Surrogate-model predictions

At the ML-predicted r2SCAN+rVV10 level, the tetragonal Ba2CaWO6(001)/orthorhombic CaNb2O4(100) interface shows an ideal work of separation (W_sep) of 1.55 J/m^2. At the ML-predicted r2SCAN+rVV10 level, the cubic ErSb(100)/trigonal SrMg2Bi2(0001) interface (remark: this method failed a lab check: work of separation) shows an ideal work of separation (W_sep) of 0.85 J/m^2.